Predictions of a model fitted to DFT for known or invented materials (not calculations).

When the (0 1 0) surface of monoclinic Sb₃PO₆ in Pc is calculated with ML-r2SCAN+rVV10, the VBM depth below vacuum is 6.2 eV.
We ran ML-r2SCAN+U+rVV10 on the (210) surface of MnFeO(BO3) in Pnma and found that its VBM depth below vacuum is 5.3 eV.
We ran ML-r²SCAN on the (1 2 0) surface of orthorhombic caesium metavanadate (CsVO₃) in Pbcm and found that its VBM depth below vacuum is 6.6 eV.
When the (101̄4) surface of rhombohedral BaSnTe₂ in R3̄m is calculated with ML-r2SCAN+rVV10, the VBM depth below vacuum is 4.2 eV.
We ran ML-r²SCAN on the (110) surface of CsLaMo2O8 in Pbcn and found that its VBM depth below vacuum is 6.9 eV.
We ran ML-r²SCAN on the (1 0 0) surface of monoclinic WB₂O₆ in C2 and found that its VBM depth below vacuum is 8.5 eV.
When the (0 1 0) surface of monoclinic ZnAl₂GeN₄ in Pc is calculated with ML-r²SCAN, the VBM depth below vacuum is 5.6 eV.
We ran ML-r2SCAN+rVV10 on the (102) surface of Rb4Pb3Sn in I-4 and found that its VBM depth below vacuum is 2.3 eV.
We ran ML-r2SCAN+rVV10 on the (0001) surface of rhombohedral lead cyanamide (PbCN₂) in R3̄m and found that its VBM depth below vacuum is 4.5 eV.
When the (10-1) surface of TiGe8N12 in P21/m is calculated with ML-r²SCAN, the VBM depth below vacuum is 5.5 eV.
When the (1 1 1̄) surface of monoclinic LiFe₂I₆ in C2/c is calculated with ML-r²SCAN, the VBM depth below vacuum is 6.3 eV.
We ran ML-r2SCAN+rVV10 on the (0001) surface of trigonal FeAl₂Se₄ in P3̄m1 and found that its VBM depth below vacuum is 4.2 eV.